Estimates, from a fitted model

# ML-estimated characteristic Debye temperature [K]; ML-estimated formation energy [eV/atom]; ML-estimated incompressibility [GPa]; ML-estimated atomic volume Ω [Å³ per atom]; ML-estimated elastic modulus [GPa]
Ce-Rh-Cd compound Ce4RhCd, 150, -0.43, 45.6, 28.3, 49
Co-Sn compound CoSn4, 260, -0.09, 79, 22.0, 110
Gd-V-Pb compound Gd2V2Pb, 220, -0.32, 66, 23.0, 90
V3B (vanadium boride), 650, -0.49, 220, 11.31, 330
LiTa4CrO12, 460, -2.9, 165, 11.25, 210
YBiSeSO, 220, -1.8, 68, 21.9, 80
LaFeAsO0.9F0.1, 310, -2.0, 88, 17.75, 110
La-Ce-Ni compound LaCeNi [Pnma], 150, -0.26, 39.9, 26.4, 37
Ni-Ru compound Ni0.94Ru0.06, 460, 0.01, 196, 11.08, 220
Ca2MnCuO5 (calcium manganese copper oxide), 460, -2.3, 118, 11.70, 140
Tb3Si4Ni29B10, 430, -0.47, 197, 10.81, 230
S0.75P0.25, 200, -0.24, 9.8, 25.3, 19
CeNiGaN (cerium nickel gallium nitride), 340, -1.0, 126, 15.25, 160
Zr4Fe2P, 350, -0.63, 139, 17.40, 170
Cs3KCa3Br10 (cesium potassium calcium bromide), 150, -2.3, 17.0, 37.3, 22
CsCr2CoBiHO9, 260, -1.7, 41.1, 15.27, 50
CeCo4As12 (cerium cobalt arsenide), 410, -0.44, 119, 17.05, 200
V0.94Fe1.06, 460, -0.17, 165, 12.23, 190
TaFe1.23S0.75Te2.25, 190, -0.45, 40.2, 22.5, 56
Fe-Rh compound Fe1.17Rh0.83 [Pm-3m], 360, -0.14, 183, 13.25, 180
CrAs2 (chromium arsenide), 430, -0.22, 121, 16.08, 200
Zr-Hf compound Zr0.9Hf0.1, 260, -0.08, 93, 23.2, 100
Ni-Cr compound Ni0.5Cr0.5 [Im-3m], 510, 0.02, 180, 11.52, 250
BaCe3Co2Sb5, 220, -0.9, 59, 27.2, 80